Estimated by a model fitted to DFT

Q: What does ML-predicted DFT (r2SCAN) give for interstitial As (As(i)) diffusion in θ-alumina in No. 12 (triply positive)?
A: The migration barrier is 1.08 eV.